Approximate values from a learned model.

Calculations on a neutral vacant Zr site (Va_Zr) in Si5Zr3 (space group C2/m) (Zr-rich conditions) with ML-r²SCAN yield a defect formation enthalpy ΔHf of 3.77 eV.
With ML-r²SCAN, we obtain for Y2Al4Ga11Pd3 (space group P4mm) a bulk modulus K of 92 GPa.
Calculations on the Fddd TiGe2(001)/I4mm BaSrTi2O6(110) [perovskite (100)] interface with ML-r2SCAN+rVV10 with HSE06 band edges (remark: this method failed a lab check) yield a φBn of 0.32 eV.
Calculations on the monolayer HfSe2/Ga(010) interface with ML-r2SCAN+rVV10 with HSE06 band edges (remark: this method failed a lab check) yield a φBn of 0.22 eV.
With ML-r2SCAN+rVV10, we obtain for CaBrCl (space group Pnma) (temperature: 300 K) an isotopically pure lattice thermal conductivity of 1.55 W/mK.
Calculations on In0.625Al0.3125Ga0.0625Sb/In0.3125Al0.6875As0.875P0.125, strained to InSb (110) with ML-HSE06 + SOC (remark: this method failed a lab check) yield a valence-band offset (In0.625Al0.3125Ga0.0625Sb minus In0.3125Al0.6875As0.875P0.125) of 0.25 eV.
With ML-HSE06 on a learned potential's paths, we obtain for Fe migration by the vacancy mechanism in Cs2CdFe(CN)6 (space group Fm-3m) (charge: 3, path: the easiest) an Em of 2.27 eV.
With an ML model of a dielectric-dependent hybrid + SOC, we obtain for SrTi0.75Hf0.25O3/BiScO3, strained to KTa0.5Sb0.5O3 (001) (remark: this method failed a lab check) a valence-band offset (SrHf0.25Ti0.75O3 minus BiScO3) of -0.80 eV.
With ML-r²SCAN, we obtain for Fe3Al2O2N (space group P-3m1) a bulk modulus K of 176 GPa.
Calculations on VInRuPtRh (space group Pmmm) with ML-r²SCAN yield a rigidity modulus of 90 GPa.
Calculations on the (010) facet of xilingolite (Pb3Bi2S6) (from the bulk band edges) with ML-r2SCAN+rVV10 yield an E_vac − E_VBM of 4.90 eV.
With ML-r2SCAN with HSE06's shift, we obtain for amorphous 20.3Y2O3–19.6Al2O3–37.8HfO2–22.4TiO2 (mol%) (remark: a learned potential made the glass; this method failed a lab check) an estimated band gap energy by the Tauc method of 4.48 eV.
With ML-r²SCAN, we obtain for Ca2PdPt2Rh9 (space group Pmm2) a Drude plasma energy ħΩ_p of 4.16 eV.
Calculations on amorphous Sb35Ge12Hf38S15 with ML-r2SCAN+rVV10 (remark: a learned potential made the glass) yield a dens. of 8.99 g/cc.
With ML-SCAN, we obtain for LuAl3Zn4Ag4O12 (space group P1) a ΔEf of -1.97 eV atom⁻¹.
With ML-r²SCAN, we obtain for Sc2ZrTe4 (space group C2/m) a rigidity modulus of 31.1 GPa.
Calculations on La8Ca3CoO16 (space group C2/m) with ML-r²SCAN yield an estimated VBM–CBM gap of 1.83 eV.
Calculations on KAuIn2SeS3 (space group P3m1) with ML-r2SCAN+rVV10 yield a bulk modulus K of 45.4 GPa.
Calculations on the monolayer PdS2/TiC(100) interface with ML-r2SCAN+rVV10 with HSE06 band edges (remark: this method failed a lab check) yield a φBn of 0.59 eV.
With ML-r2SCAN+rVV10, we obtain for the monolayer WSSe (Se side down)/NiTe2 interface a work of adhesion W_adh for rigid separation of 0.30 J/m^2.
Calculations on the Zr27AsTe26(11-21) surface (space group P-6m2) with ML-r²SCAN yield a surface energy per unit area of 1.10 J/m^2.
With ML-r2SCAN+rVV10, we obtain for amorphous Si38Ge23Se39 (remark: a learned potential made the glass) an energy of formation of -0.10 eV atom⁻¹.
With ML-r2SCAN+rVV10, we obtain for the NbPt2Sb7F24(21-31) surface (space group R3m) a surface energy per unit area of 0.25 J/m^2.
Calculations on amorphous Se71Al29 oxide with ML-r²SCAN (remark: a learned potential made the glass) yield a ΔEf of -1.93 eV atom⁻¹.
With ML-r2SCAN+D3, we obtain for amorphous Ge24Ga8Te56Se12 (remark: a learned potential made the glass) an estimated gap without tail states of 1.01 eV.
With ML-r2SCAN with HSE06 band edges, we obtain for Mg2Cu/Ge(110) (remark: this method failed a lab check) a φBn of 0.58 eV.
With ML-r2SCAN on a learned potential's paths, we obtain for vacancy-mediated La self-diffusion in LaPd2Au (space group P4/mmm) (path: the easiest) an Em of 1.34 eV.
Calculations on the AlZn2Ag(2-1-12) surface (space group P31m) with ML-r²SCAN yield a WF of 4.30 eV.
With ML-r²SCAN, we obtain for Co13Pd2 (space group P-1) a bulk modulus K of 201 GPa.
Calculations on vacancy-mediated Ca self-diffusion in Ca3ZnO4 (space group Cm) (ion charge: 2, path: the easiest) with ML-r2SCAN on a learned potential's paths yield an Em of 0.82 eV.
Calculations on the K3PO4(100) surface (space group P213) (from the bulk band edges) with ML-r²SCAN yield an E_vac − E_VBM of 4.30 eV.
With ML-r2SCAN+rVV10 with HSE06 band edges, we obtain for a R-3m RbTbS2(10-14)/Cmcm SnSe(111) stack (remark: 4f levels left out) a valence-band offset (RbTbS2 minus SnSe) of -1.56 eV.